Machine-learning estimates, not calculations

Calculations on I4/mmm Hf3Te2(001) on Pm-3m TmTl(100) with ML-predicted r2SCAN+rVV10 yield an interfacial work of separation of 1.68 J m⁻².
Calculations on CsCl-type ThTe(100) with a tetragonal V8N(110) overlayer with ML-predicted r2SCAN+rVV10 yield an interfacial work of separation of 3.3 J m⁻².
With ML-predicted r2SCAN+rVV10, we obtain for bcc Mo(110) with a tetragonal Hf3Si2(100) overlayer an interfacial work of separation of 4.18 J m⁻².
With ML-predicted r2SCAN+rVV10, we obtain for Pna21 MgSiN2(100) on C2/c Nb2O5(001) an interfacial work of separation of 1.77 J m⁻².
With ML-predicted r2SCAN+rVV10, we obtain for cubic SrSe(100) with a tetragonal PtS(001) overlayer an interfacial work of separation of 0.34 J m⁻².
Calculations on P63/mmc Os(10-11) on Pnma PdSi(101) with ML-predicted r2SCAN+rVV10 yield an interfacial work of separation of 4.29 J m⁻².
With ML-predicted r2SCAN+rVV10, we obtain for cubic BaMoO3(100) with a fcc Pt(111) overlayer an interfacial work of separation of 2.11 J m⁻².
With ML-predicted r2SCAN+rVV10, we obtain for Cmcm CaAg(010) on I4/mmm La2BiO2(101) an interfacial work of separation of 1.45 J m⁻².
With ML-predicted r2SCAN+rVV10, we obtain for Pm-3m Ti3AlN(100) on Pm-3m NbO(100) an interfacial work of separation of 4.97 J m⁻².
With ML-predicted r2SCAN+rVV10, we obtain for Bi(0001)/MoO3(100) (remark: this method failed a lab check: a work of adhesion's change between two substrates) an interfacial work of separation of 0.52 J m⁻².
Calculations on tetragonal TiAl(001) with a hexagonal TaSi2(0001) overlayer with ML-predicted r2SCAN+rVV10 yield an interfacial work of separation of 4.93 J m⁻².
With ML-predicted r2SCAN+rVV10, we obtain for I4/mmm Pt2Si(101) on P63/mmc Ti2AlN(0001) an interfacial work of separation of 4.54 J m⁻².
With ML-predicted r2SCAN+rVV10, we obtain for orthorhombic Ba5Sb4(201) with a bcc Ta(110) overlayer (remark: this method failed a lab check: work of separation) an interfacial work of separation of 1.88 J m⁻².
Calculations on P-62m Pd2Ge(10-10) on Im-3m V(100) with ML-predicted r2SCAN+rVV10 yield an interfacial work of separation of 4.09 J m⁻².
With ML-predicted r2SCAN+rVV10, we obtain for orthorhombic BaCO3(001) with a cubic Laves phase PrPt2(111) overlayer (remark: this method failed a lab check: work of separation) an interfacial work of separation of 1.21 J m⁻².
Calculations on tetragonal CaMoO4(101) with a γ′-Cu3Al(001) overlayer with ML-predicted r2SCAN+rVV10 (remark: this method failed a lab check: work of separation) yield an interfacial work of separation of 0.86 J m⁻².
Calculations on Pm-3n Nb3Ge(111) on Pm-3m VTc(111) with ML-predicted r2SCAN+rVV10 yield an interfacial work of separation of 5.76 J m⁻².
With ML-predicted r2SCAN+rVV10, we obtain for tetragonal InGaSb2(100) [zincblende (110)] with a tetragonal CdZnTe2(112) [zincblende (110)] overlayer an interfacial work of separation of 0.98 J m⁻².
With ML-predicted r2SCAN+rVV10, we obtain for tetragonal MoO2(100) with a cubic LuPd(110) overlayer an interfacial work of separation of 2.56 J m⁻².
Calculations on L12 HfIr3(100) with a cubic MgPd(100) overlayer with ML-predicted r2SCAN+rVV10 yield an interfacial work of separation of 3.94 J m⁻².
With ML-predicted r2SCAN+rVV10, we obtain for bcc Cs(110) with a tetragonal Co2B(211) overlayer an interfacial work of separation of 1 J m⁻².
With ML-predicted r2SCAN+rVV10, we obtain for monoclinic As2Te3(001) with a trigonal TiSe2(0001) overlayer (remark: this method failed a lab check: work of separation) an interfacial work of separation of 0.3 J m⁻².
With ML-predicted r2SCAN+rVV10, we obtain for tetragonal Bi2O2Te(103) with a hexagonal Pt2B(0001) overlayer (remark: this method failed a lab check: work of separation) an interfacial work of separation of 1.83 J m⁻².
With ML-predicted r2SCAN+rVV10, we obtain for tetragonal Ir3Si(001) with a tetragonal MnAl(001) overlayer an interfacial work of separation of 5.21 J m⁻².
With ML-predicted r2SCAN+rVV10, we obtain for cubic BeS(111)A with a trigonal MgBr2(0001) overlayer an interfacial work of separation of 0.22 J m⁻².
With ML-predicted r2SCAN+rVV10, we obtain for trigonal AgScSe2(10-10) with a hexagonal BN(0001) overlayer an interfacial work of separation of 0.26 J m⁻².
With ML-predicted r2SCAN+rVV10, we obtain for P4/mmm NbRu(101) on Im-3m Ta(110) an interfacial work of separation of 5.01 J m⁻².
Calculations on cubic FeRh(100) with a C15 YPt2(110) overlayer with ML-predicted r2SCAN+rVV10 yield an interfacial work of separation of 3.75 J m⁻².
Calculations on cubic HoTl(110) with a hexagonal NbB2(10-11) overlayer with ML-predicted r2SCAN+rVV10 yield an interfacial work of separation of 2.49 J m⁻².
With ML-predicted r2SCAN+rVV10, we obtain for orthorhombic YGe3(001) with a cubic SrMg(111) overlayer an interfacial work of separation of 1.71 J m⁻².
Calculations on hexagonal LiO(10-10) with a 4H SiC(10-10) overlayer with ML-predicted r2SCAN+rVV10 yield an interfacial work of separation of 1.27 J m⁻².
With ML-predicted r2SCAN+rVV10, we obtain for orthorhombic BaCeO3(001) with a tetragonal Ni3P(110) overlayer (remark: this method failed a lab check: work of separation) an interfacial work of separation of 1.32 J m⁻².